Neural-network predictions

Formula; Space group; Theory; Remark; Result
Au6MnSc2; P-62m; ML-r²SCAN; -; interband ε2 at 2 eV 15.9
Ge1 Pt1 Rh3 Sc3 Si3; Immm; ML-r²SCAN; -; largest gap in the vibrational density of states (VDOS) 21 1/cm
Fe1 Ga1 Pd1; P-62m; ML-r²SCAN; -; elastic constant C13 119 GPa
Mo2 O8 Si1; C2/c; ML-r2SCAN shifted to the HSE06 gap; -; predicted absorption onset relative to the band gap 0.211 eV
Mg1 Nb2 O9 Ra3; P-3m1; ML-r2SCAN + SOC; -; SOC-corrected r2SCAN band gap 3.23 eV
Ca12In3Pt5Rh2W2; P63/m; ML-r²SCAN; -; width of the photon-energy range with hyperbolic dispersion 0.000 eV
Cd5 In3; P4/mmm; ML-r²SCAN; -; interband ε2 at 1 eV 43.0
Al1 Rh6 Sc5; Immm; ML-r²SCAN; -; light transmittance τv of a 10 nm layer 41.8 %
Ga1 Ir1 Sr1 Zn2; P4/mmm; ML-r²SCAN; -; interband ε2 at 0.5 eV 2.30
Be4 Cr1 Ge5 Si2 Sr4; P2_1/m; ML-r²SCAN; -; Debye temp. 405 K
Fe(110)–anti-anatase-structured Mo2N(001) interface; -; ML-r2SCAN+rVV10; this method failed a lab check; work of adhesion Wad (at most 2γ_metal) 3.92 J/m^2
Al1 Ca8 Ni5 Y4; P-3m1; ML-r²SCAN; -; volume-specific absorption cross-section σ_abs/V of a small sphere in H₂O (400–700 nm) 31.7 μm²/μm³